The following values are all machine-learning estimates of the named functional's results, rather than calculations or measurements. Some random noise has been added.

Within the ML-r²SCAN approximation, the solute segregation energy (energy with the dopant at its preferred interface site less that with it in the semiconductor) for the V3Si/Ge (100) heterointerface hosting Zn at a site normally held by Ge (remark: an idealized interface) takes the value -1.2 eV.
With ML-HSE06, the binding energy E_b for neutral defects (energy released on pairing) for Be on Ga's site next to O on P's site in zinc-blende GaP (F-43m) is 2.5 eV.
ML-HSE06 puts the pair binding energy (positive means attraction) for neutral defects for a defect pair of interstitial B and interstitial Cr in diamond-cubic Ge at 1.9 eV.
ML-HSE06 predicts the binding energy of the complex (neutral defects, energy cost of separating the pair) for a Li–Mg defect pair (Li_Si–Mg_Si) in zinc-blende Si0.5Ge0.5 (ordered alloy phase) to be 1.5 eV.
The ML-HSE06 data give the binding energy E_b (positive = bound) for neutral pair from neutral constituents for a N interstitial neighboring W in an interstitial position in BN (F-43m) as 4.9 eV.
Note that the ML-r²SCAN dopant segregation energy (best interface site relative to the semiconductor interior, negative if the interface is preferred) for an interstitial C atom at the interface of Ge (111) with an overlayer of Lu3Si5 (AlB2 type with ordered vacancies) (remark: an idealized interface) is about -2.7 eV.
At the ML-r2SCAN+rVV10 level, the separation energy per unit area (after relaxation, impurity kept on the side that minimizes the energy) for Y (0001) deposited over an amount of Si equivalent to 0.62 ML on Mo-terminated Mo2B (001) (remark: this method has passed no lab check, and failed one on pairs that react) is about 3.79 J m⁻².
The ML-HSE06 number for the total complex binding energy (summed formation energies of the neutral constituents minus that of the neutral cluster) of a vacancy decorated with one Se and two As on adjacent substitutional sites in α-Ge is 5.4 eV.
